Rough figures, taken from calculations and perturbed at random.

What does approximate HSE06 give for the metastable transition level above valence band (0/-1) of the (V_Sc + Si_Sc) complex in cubic Sc2O3 (#206)? 1.6 eV.
The approximate HSE06 functional places the metastable transition level above valence band (-1/-2) for Mg on C's site next to Mg on C's site in C (Fd-3m) at about 0.16 eV.
The entry for the (S_O + S_O) complex in B4 ZnO records the approximate r2SCAN metastable transition level above valence band (+1/0) as about 0.68 eV.
Approximate PBE0 | Sr_Hf in Hf1 O4 Zr1 (#7, ordered alloy) | metastable transition level above valence band (-1/-2) | 1.25 eV
For the (Ga_Mg + Ga_Mg) complex in rock-salt MgO, the metastable transition level above valence band (0/-1) expected from approximate HSE06 is about 6.3 eV.
Entry for F on O's site next to Si on Y's site in cubic Y2O3 (Ia-3): approximate HSE06 metastable transition level above valence band (+1/0) = about 4.25 eV.
We report the approximate r2SCAN metastable transition level above valence band (0/-1) for the (V_Zn + Hf_In) complex in Ga1 In1 O4 Zn1 (#10, ordered alloy) as about 0.35 eV.
We report the approximate HSE06 metastable transition level above valence band (-3/-4) for the (Mg_Zr + Ge_Zr) complex in monoclinic ZrO2 (#14) as about 3.75 eV.
The approximate r2SCAN data give the metastable transition level above valence band (-3/-4) for Si on Hf's site next to W on Hf's site in HfZrO4 (Pc, an ordered alloy) (remark: some electrons of Si_Hf–W_Hf(-3) may be the host's own) as 4.2 eV.
Based on approximate r2SCAN, the metastable transition level above valence band (-1/-2) for the (V_In + F_O) complex in cubic In2O3 is estimated at 1.20 eV.
For the (La_Hf + C_O) complex in Hf1 O4 Zr1 (#7, ordered alloy), the approximate r2SCAN metastable transition level above valence band (-1/-2) is about 2.98 eV.
Going by approximate r2SCAN, the metastable transition level above valence band (0/-1) for the (Y_Al + Si_Al) complex in alpha-Al2O3 (#167) should be about 5.42 eV.
The approximate r2SCAN metastable transition level above valence band (-2/-3) for C on Al's site next to Mg on Al's site in α-Al2O3 (R-3c) is 5.56 eV.
Going by approximate r2SCAN, the metastable transition level above valence band (-2/-3) for V_La in A-type La2O3 should be 0.19 eV.
Here the metastable transition level above valence band (+3/+2) for the (V_O + Y_Sn) complex in romarchite (SnO) (remark: Y_Sn–v_O(+3) has rearranged away from the named sites) is given by approximate r2SCAN as 0.10 eV.
